Estimated by a model fitted to DFT

compound; space group; system; method; remark; result
zinc-blende ZnSe; F-43m; substitutional Sb on the Zn sublattice next to a Se vacancy; estimated HSE06; -; binding energy of the complex formed via Sb_Zn(+1) + v_Se(+2) → Sb_Zn–v_Se(+3) -0.57 eV
β-Ga2O3; -; Li_Ga-K_i pair; estimated HSE06; shallow levels aren't counted; 0/-1 thermodynamic level (from VBM) 1.18 eV
quartz (SiO2); P3221; F_O-K_i pair; estimated HSE06; -; binding energy for all-neutral constituents 4.34 eV
HfSiO4; I41/amd; Mo occupying one Hf site directly beside C at a site normally held by O; ML-HSE06; -; defect-pair binding energy for C_O(-2) + Mo_Hf(-1) → C_O–Mo_Hf(-3) -0.11 eV
4H-SiC; P63mc; iron atom occupying a silicon site paired with a sulfur atom occupying a carbon site; surrogate HSE06; shallow levels aren't counted; transition level above valence band (+1/0) 1.95 eV
wurtzite GaN; P63mc; 1NN complex of an interstitial Fe atom with S occupying one N site; estimated HSE06; shallow levels aren't counted; transition level for +2/+1 relative to the VBM 1.95 eV
HfO2; Pca21; Al on Hf's site next to interstitial Li; surrogate HSE06; shallow levels aren't counted; 0/-1 thermodynamic level below the CBM 0.26 eV
cubic Sc2O3; Ia-3; C_i defect adjacent to the Si_Sc substitutional defect; surrogate HSE06; -; defect-pair binding energy for Si_Sc(+1) + C_i(+2) → Si_Sc–C_i(+3) 1.49 eV
m-ZrO2; -; As on O's site next to Ti on Zr's site; surrogate HSE06; shallow levels aren't counted; +5/+3 transition level relative to the CBM (downward) 3.45 eV
wurtzite ZnO; -; interstitial H next to interstitial Li; ML-estimated HSE06; shallow levels aren't counted; transition level above valence band (+2/0) 2.52 eV
β-Si3N4; -; nearest-neighbor pair of substitutional As on the N sublattice and an Al_Si substitution; ML-predicted HSE06; shallow levels aren't counted; +2/+1 level, VBM-referenced 0.42 eV
bulk 2H-MoS2; -; Cl_S-Fe_i complex; estimated HSE06; -; fixed-charge binding energy for Cl_S(0) + Fe_i(0) → Cl_S–Fe_i(0) 0.35 eV
In2O3; Ia-3; +3 state of mobile interstitial Y, bixbyite; ML-estimated r2SCAN; -; migration barrier 1.75 eV
InGaZnO4; P2/m; W_Zn substitutional defect directly beside Mg at a site normally held by Zn, an ordered alloy; estimated HSE06; -; complex binding energy, Mg_Zn(0) + W_Zn(+3) → Mg_Zn–W_Zn(+3) -0.02 eV
WS2; P63/mmc; interstitial Sc with charge +3, bulk 2H; estimated r2SCAN; -; migration energy 1.21 eV
rutile TiO2; P42/mnm; H at an interstitial site as a nearest neighbour of an extra Cl atom between lattice sites; ML-HSE06; -; association energy for Cl_i(-1) + H_i(+1) → Cl_i–H_i(0) 0.33 eV
zinc-blende CdTe; -; Mg on Cd's site next to P on Te's site; ML-HSE06; -; binding energy (positive if they attract) (between neutral defects) 0.2 eV
θ-Al2O3; -; Zr at an Al site next to a K_i interstitial; ML-HSE06; -; binding energy with pair and constituents neutral 1.81 eV
AlAs; F-43m; chlorine hopping via vacancies, zinc-blende, on As's site, paired with a vacancy of As, charge +1; ML-r2SCAN; -; migration barrier 2.57 eV
zinc-blende ZnS; -; I occupying one S site next to Al at a site normally held by Zn; ML-estimated HSE06; -; binding energy (Fermi level at the conduction band's bottom) 0.78 eV
silicon; -; single Mg atom replacing Si and one F atom in an interstitial position on neighbouring sites; estimated HSE06; shallow levels aren't counted; 0/-1 ionization level above the VBM 0.53 eV
LiTaO3; R3c; interstitial Hf atom, q = +2, rhombohedral; ML-HSE06; -; migration energy 2 eV
HfZrO4; Pc; Mg-on-Hf substitution directly beside one Li atom in place of a host Hf atom, an ordered alloy; surrogate HSE06; shallow levels aren't counted; E(0/-1) − E_VBM 1.15 eV
fluorite CaF2; -; N on F's site next to N on F's site; ML-predicted HSE06; -; energy lowering upon pairing, N_F(0) + N_F(+1) → N_F–N_F(+1) 3.76 eV
sinoite (Si2N2O); -; Ca on the Si sublattice directly beside O at a site normally held by Si; ML-estimated HSE06; -; fixed-charge binding energy for Ca_Si(-1) + O_Si(+1) → Ca_Si–O_Si(0) 2.81 eV
tetragonal SrTiO3; -; As_Sr substitution next to Si at a Ti site; ML-predicted HSE06; -; binding energy (positive if they attract) (As_Sr(+1) + Si_Ti(0) → As_Sr–Si_Ti(+1)) 0.13 eV
BN; F-43m; complex of Nb replacing a B atom and a Si_N substitution; estimated HSE06; shallow levels aren't counted; transition level below conduction band (0/-1) 1.21 eV
litharge-type SnO; -; interstitially diffusing Fe with charge +2; ML-predicted HSE06; -; diffusion barrier 0.64 eV
alpha-quartz GeO2; P3121; magnesium at a germanium site paired with a manganese atom at an interstitial site; ML-HSE06; shallow levels aren't counted; (0/-1) level measured from the valence band maximum 3.97 eV
germanium; -; Au on Ge's site next to C on Ge's site; ML-HSE06; -; Fermi-level-dependent binding energy at the conduction band's bottom 0.25 eV
bixbyite yttria; -; interstitial vanadium diffusion, charge state +5; surrogate DFT-r2SCAN; -; migration barrier 1.9 eV
wurtzite AlN; -; Cl substituting for N directly beside one Si atom in place of a host Al atom; ML-predicted HSE06; -; Fermi-level-dependent binding energy at the conduction band's bottom 1.58 eV